Estimated by a model fitted to DFT

estimated HSE06 run on HfO2 (P21/c), interstitial Si with charge +2, monoclinic finished: diffusion barrier = 2.66 eV